Surrogate-model predictions

surrogate r2SCAN+rVV10 gives Pm-3m SrHg(110) on P213 PtAl(110) a work of separation of 2.3 J/m².